| Formula | Functional | Remark | Unrelaxed work of separation [J/m²] |
|---|---|---|---|
| AlTc on an a-ZrO₂ substrate | ML-r2SCAN | a learned potential made the glass | 2.42 |
| FeNi on amorphous HfO2 | ML-r2SCAN | a learned potential made the glass | 2.00 |
| crystalline NbPt on amorphous Al2O3 | ML-r2SCAN | a learned potential made the glass | 2.91 |
| NbTa on an a-HfO₂ substrate | ML-r2SCAN | a learned potential made the glass | 3.24 |
| YSb on amorphous Al2O3 | ML-r2SCAN | a learned potential made the glass | 1.55 |
| Ta₃Sb on an a-Al₂O₃ substrate, with 4.5 interfacial O atoms per nm² | ML-r2SCAN | a learned potential made the glass | 1.96 |
| largely disordered LaIr on an a-Al₂O₃ substrate, with 2 interfacial O atoms per nm² | ML-r2SCAN | a learned potential made the glass | 3.18 |
| crystalline Au₃Ni on an a-Al₂O₃ substrate | ML-r2SCAN | a learned potential made the glass | 0.72 |
| crystalline Be₃Mn on an a-ZrO₂ substrate, with 4.5 interfacial O atoms per nm² | ML-r2SCAN | a learned potential made the glass | 3.38 |
| Cd₃Nb on an a-Al₂O₃ substrate | ML-r2SCAN | a learned potential made the glass | 0.63 |
| crystalline MoZrN2 on amorphous Al2O3 with 2 O/nm² between them | ML-r2SCAN | a learned potential made the glass | 3.56 |
| PbOs on amorphous SiO2 | ML-r2SCAN | a learned potential made the glass | 0.07 |